Estimates, from a fitted model

For each compound: ML-estimated thermal conductivity [W/(m K)]; ML-estimated elastic modulus E [gigapascals]; ML-estimated hardness [gigapascals]; ML-estimated enthalpy of formation [eV/at.]
ScAgTe2: 1.00 54 1.34 -0.92
Rb0.8K0.2Br (Fm-3m): 1.69 17.2 0.096 -2.02
Zn2Sn: 51 66 2.41 -0.01
C2O2NI0.96F0.04: 2.82 13.5 2.01 -0.34
Ca4ErCr2.4B0.6O10: 2.12 158 8.7 -3.09
Li4Ta2NiSe8: 1.16 49.6 2.30 -1.02
CdSnP1.84As0.16: 4.50 77 4.62 -0.18
Au3SbTe4: 4.31 39.9 1.08 -0.05
RbGdSeO: 1.93 70 2.32 -2.52
HgTe2S3O2: 1.03 32.4 1.38 -0.43
K1.95Li0.05MnSe2: 1.33 26.2 0.75 -1.26
Mg2Si0.1Ge0.9: 4.26 103 5.1 -0.35
CaBAs: 8.7 108 6.0 -0.70
Gd2Hf2S7: 1.01 102 3.88 -2.05
Pb0.39Sn0.61S: 0.55 54 0.63 -0.53
MgS3 (P-421m): 2.72 59 2.56 -0.86
Mg1.01Tm0.001Mo0.989O4 (C2/m): 2.52 95 6.1 -2.43
Tc0.96Mn0.04O2: 10.7 228 11.4 -1.64
MnGaSb: 9.8 78 2.32 -0.21
Bi5Sm3O12: 1.40 98 4.54 -2.22
Cd2Si (Fm-3m): 10.5 82 3.06 0.03
CoAs2.4N0.6: 12.1 232 10.1 -0.18
Cs4SnBr6: 0.293 14.4 0.464 -1.73
YAgS2: 1.17 60 1.78 -1.57